a-Ge₀.₅₄Ta₀.₄₂Al₀.₀₄Ox / ML-DFT-HSE06 (remark: a learned potential made the glass) / estimated E_gap (incl. tail states) 4.84 eV
amorphous magnesium silicon oxynitride (Mg₀.₅₅Si₀.₄₅O₁.₁₄₇N₀.₂₀₂) / ML-DFT-r2SCAN (remark: a learned potential made the glass) / estimated E_gap (incl. tail states) 3.45 eV
amorphous Si87Sr9Ti4 oxynitride with 7% N / ML-DFT-r2SCAN (remark: a learned potential made the glass) / estimated E_gap (incl. tail states) 2.93 eV
a-S₀.₆₃Ge₀.₂₆Si₀.₁₁ / ML-r2SCAN+D3 (remark: a learned potential made the glass) / estimated Eg (without band tails) 2.36 eV
a-Si₀.₃₇Al₀.₃₂Sr₀.₃₁Ox / ML-DFT-r2SCAN (remark: a learned potential made the glass) / estimated E_gap (incl. tail states) 4.25 eV
amorphous scandium silicon aluminum oxynitride (Sc₀.₆₂Si₀.₂₅Al₀.₁₃O₀.₉₃₅N₀.₄₆) / ML-DFT-r2SCAN (remark: a learned potential made the glass) / estimated E_gap (incl. tail states) 3.07 eV
a-Si₀.₅Al₀.₂₄La₀.₁₃Ti₀.₁₃Ox / ML-DFT-HSE06 (remark: a learned potential made the glass) / estimated E_gap (incl. tail states) 4.74 eV
a-As₀.₃₇S₀.₃₃Se₀.₁₆Ga₀.₁₄ / ML-r2SCAN+D3 (remark: a learned potential made the glass) / estimated Eg (without band tails) 1.65 eV
amorphous Ge21As17Se62 / ML-r2SCAN+D3 (remark: a learned potential made the glass) / estimated Eg (without band tails) 1.74 eV
a-Te₀.₅₇Ge₀.₁₆S₀.₁₅Ga₀.₁₂ / ML-DFT-HSE06 (remark: a learned potential made the glass) / estimated Eg (without band tails) 1.41 eV
amorphous tellurium tantalum oxynitride (Te₀.₆Ta₀.₄O₁.₈₂₆N₀.₂₄₉) / ML-DFT-HSE06 (remark: a learned potential made the glass) / estimated E_gap (incl. tail states) 3.28 eV
a-Si₀.₆₆Al₀.₁₈Sr₀.₁₆Ox / ML-DFT-HSE06 (remark: a learned potential made the glass) / estimated E_gap (incl. tail states) 5.58 eV
a-Te₀.₃₅As₀.₃Sb₀.₂₇Se₀.₀₈ / ML-r2SCAN+D3 (remark: a learned potential made the glass) / estimated Eg (without band tails) 1.05 eV
a-Y₀.₃₈La₀.₃₄Si₀.₂₈Ox / ML-DFT-HSE06 (remark: a learned potential made the glass) / estimated E_gap (incl. tail states) 5.38 eV
amorphous Fe37Si34Sr29 oxide / ML-DFT-HSE06 (remark: a learned potential made the glass) / estimated E_gap (incl. tail states) 4.60 eV
amorphous Si68Al18Ti14 oxynitride with 30% N / ML-DFT-HSE06 (remark: a learned potential made the glass) / estimated E_gap (incl. tail states) 3.19 eV
amorphous silicon magnesium oxynitride (Si₀.₈₂Mg₀.₁₈O₁.₁₇₁N₀.₄₃₃) / ML-DFT-r2SCAN (remark: a learned potential made the glass) / estimated E_gap (incl. tail states) 3.63 eV
amorphous Si76Fe24 oxynitride with 12% N / ML-DFT-HSE06 (remark: a learned potential made the glass) / estimated E_gap (incl. tail states) 3.93 eV
a-Te₀.₄₄As₀.₄₁Sb₀.₁S₀.₀₅ / ML-DFT-HSE06 (remark: a learned potential made the glass) / estimated Eg (without band tails) 1.38 eV
amorphous Sb71Sc18Al11 oxynitride with 10% N / ML-DFT-r2SCAN (remark: a learned potential made the glass) / estimated E_gap (incl. tail states) 2.50 eV
amorphous silicon tantalum oxynitride (Si₀.₆₉Ta₀.₃₁O₁.₂₁₆N₀.₆₂₆) / ML-DFT-r2SCAN (remark: a learned potential made the glass) / estimated E_gap (incl. tail states) 2.40 eV
amorphous Si52Y42Al6 oxynitride with 6% N / ML-DFT-HSE06 (remark: a learned potential made the glass) / estimated E_gap (incl. tail states) 5.15 eV
a-Si₀.₄₂Y₀.₄₁Ta₀.₁₇Ox / ML-DFT-HSE06 (remark: a learned potential made the glass) / estimated E_gap (incl. tail states) 5.30 eV
a-Mg₀.₂₉Si₀.₂₈La₀.₂₆Ta₀.₁₇Ox / ML-DFT-HSE06 (remark: a learned potential made the glass) / estimated E_gap (incl. tail states) 5.38 eV